ML estimates for known or invented materials.

Task: estimate the ML-r²SCAN result for Ga2Rh2Y (space group I4/mmm, no. 139).
Answer: C12 107 GPa

Task: estimate the ML-r²SCAN result for LaPt2GeGa (space group I-4m2).
Answer: electronic DOS at the Fermi energy 0.501 per eV per atom

Q: What does ML-r2SCAN+U give for BrCrLi6O5 (space group I-4m2, no. 119)?
A: The phonon contribution to the Helmholtz free energy (T = 100 K) is 68.3 meV atom⁻¹.

Task: estimate the ML-r²SCAN result for Ag2HgS4Sn (space group I-42m, no. 121).
Answer: ratio of bulk to shear moduli (K/G) 4.54

Q: What does ML-r2SCAN+rVV10 give for Bi4C2Br5 (space group Immm)?
A: The minimum lattice thermal conductivity is 0.293 W m⁻¹ K⁻¹.

Q: What does ML-r²SCAN give for AlMg2Ni2 (space group I4/mmm, no. 139)?
A: The shear wave velocity is 3.17 km s⁻¹.

Q: What does ML-r²SCAN give for Ge3Sr2Y5 (space group Ibam, no. 72)?
A: The hyperbolic spectral bandwidth Δ(ħω) is 0.000 eV.

Q: What does ML-r²SCAN give for Co9Mg2ScY12 (space group P6/mmm, no. 191)?
A: The C13 is 37 GPa.